Compound & Symmetry & Case & Method & Remark & Result \\
\hline
PbUO4 & Pbcm & interstitial H & ML-DD-RSH-CAM & further charges may be stable & (+/0) defect level above the top of the valence band 1.59 eV \\
Fe2Ge & Pnnm & (101) surface & ML-RPBE & - & ΔE$_{ads}$(COOH) at the RPBE level -0.72 eV \\
melt-quenched amorphous Si$_{0.77}$Sr$_{0.23}$O$_x$ & - & - & an ML model of a learned potential & - & mass density ρ$_m$ 2.77 g/cm³ \\
amorphous Al42Ta36Ge22 oxide & - & - & ML-DFT-r2SCAN & a learned potential made the glass & static dielectric constant 10.7 \\
Nb5Si3 on InGaAs2(110) & - & - & ML-r2SCAN with HSE06 band edges & this method failed a lab check & Φ$_{Bn}$ -0.13 eV \\
HgCdS (50% Hg)/CdSSe (50% Se) heterojunction grown on InP(110) & - & - & ML-HSE06 with spin–orbit coupling & this method failed a lab check & barrier height for electrons going from the first layer to the second layer 0.54 eV \\
palladium (111)–1L gallium(II) sulfide interface & - & - & ML-r2SCAN+rVV10 & - & unrelaxed W$_{sep}$ 1.16 J m⁻² \\
barium gallate & P4$_2$/m, no. 84 & T/K = 300 & ML-DFT-r2SCAN & - & lattice thermal conductivity κ$_l$ in the absence of isotopic disorder 3.3 W m⁻¹ K⁻¹ \\
NaSbO3/K0.5Ag0.5TaO3 on SrTiO3(001) & - & - & an ML model of a dielectric-dependent hybrid with spin–orbit coupling & this method failed a lab check & barrier height for electrons going from the first layer to the second layer 1.18 eV \\
zirconium ditelluride–1L arsenene interface & - & - & ML-r2SCAN+rVV10 & - & unrelaxed W$_{sep}$ 0.24 J m⁻² \\
ZnBaB$_2$O$_5$ & C2, no. 5 & - & ML-r2SCANh & without LO-TO splitting & maximum zone-center phonon frequency (no LO-TO splitting) 1412 cm^-1 \\
melt-quenched amorphous silicon boron zirconium oxynitride (Si$_{0.5}$B$_{0.41}$Zr$_{0.09}$O$_{0.806}$N$_{0.659}$) & - & - & ML-r2SCAN with HSE06's shift & a learned potential made the glass; this method failed a lab check & estimated Tauc gap 4.07 eV \\